Estimated by a model fitted to DFT

According to estimated HSE06 hybrid DFT, a pair made of a N monovacancy and the C interstitial in wurtzite gallium mononitride has a complex binding energy for neutral pair from neutral constituents (energy cost of separating the pair) of 2.8 eV.
According to ML-HSE06 hybrid DFT, a pair made of a N atom occupying an O lattice site and the Cu interstitial in ferroelectric orthorhombic hafnium dioxide has a complex binding energy for N_O^{1-} + Cu_i^{2+} → (N_O–Cu_i)^{1+} (energy cost of separating the pair) of 0.96 eV.
According to estimated HSE06 hybrid DFT, a pair made of a C antisite on the Si site and a Ti atom occupying a Si lattice site in 4H-carborundum has a complex binding energy for E_F = E_v + E_g/2 (energy cost of separating the pair) of 0.07 eV.
At the ML-estimated HSE06 hybrid DFT level, a pair made of a Mn atom occupying an Al lattice site and the H interstitial in corundum (aluminium oxide) shows a complex binding energy for Mn_Al^{1-} + H_i^{1-} → (Mn_Al–H_i)^{2-} (energy cost of separating the pair) of -0.01 eV.